Machine-learning estimates, not calculations

## I4/m Hf5Te4(110) on I41/amd YSi2(101)
estimated r2SCAN+rVV10 results
ideal work of separation: 1.45 J/m²

## BaF<sub>2</sub> (110) (fluorite structure) with an Al<sub>3</sub>Sc (111) overlayer
estimated r2SCAN+rVV10 results
remark: this method failed a lab check: a work of adhesion's change between two substrates
ideal work of separation: 0.57 J/m²

## Fm-3m ThGe(100) on P4/nmm BiOF(001)
estimated r2SCAN+rVV10 results
remark: this method failed a lab check: work of separation
ideal work of separation: 0.95 J/m²

## HfN (001) (rock salt structure) with a CuZn (110) overlayer
estimated r2SCAN+rVV10 results
remark: this method has passed no lab check, and failed one on pairs that react
ideal work of separation: 2.49 J/m²

## P63/mmc Pt2Si3(0001) on R-3 CrCl3(0001)
estimated r2SCAN+rVV10 results
remark: this method failed a lab check: work of separation
ideal work of separation: 0.34 J/m²

## Sr<sub>3</sub>SnO (100)/Y<sub>2</sub>Si<sub>2</sub>O<sub>7</sub> (110) interface
estimated r2SCAN+rVV10 results
remark: this method failed a lab check: work of separation
ideal work of separation: 1.02 J/m²

## Pt<sub>2</sub>Si (100)/InS (100) interface
estimated r2SCAN+rVV10 results
remark: this method failed a lab check: work of separation
ideal work of separation: 1.08 J/m²

## CuAu<sub>3</sub> (111)/hexagonal La (0001) interface
estimated r2SCAN+rVV10 results
ideal work of separation: 2.99 J/m²

## Pm-3n Nb3Au(111) on P-3m1 Sb2Te(0001)
estimated r2SCAN+rVV10 results
ideal work of separation: 2.36 J/m²

## TbZn (110)/TiRu (110) interface
estimated r2SCAN+rVV10 results
ideal work of separation: 3.36 J/m²

## I4/mmm VNi3(101) on Fm-3m Cu(111)
estimated r2SCAN+rVV10 results
ideal work of separation: 4.02 J/m²

## Mg (10-10)/LaMg<sub>2</sub> (100) interface
estimated r2SCAN+rVV10 results
ideal work of separation: 1.5 J/m²

## MoC (11-20)/RuAl (110) interface
estimated r2SCAN+rVV10 results
ideal work of separation: 4.23 J/m²

## Ta-ended TaB<sub>2</sub> (0001) (aluminium diboride structure) with a Pt<sub>3</sub>Sn (111) overlayer
estimated r2SCAN+rVV10 results
remark: this method has passed no lab check, and failed one on pairs that react
ideal work of separation: 4.72 J/m²

## CoSi (110)/HfRu (110) interface
estimated r2SCAN+rVV10 results
ideal work of separation: 4.39 J/m²

## NiGe (101)/Nd<sub>2</sub>O<sub>3</sub> (0001) interface
estimated r2SCAN+rVV10 results
remark: this method failed a lab check: work of separation
ideal work of separation: 1.31 J/m²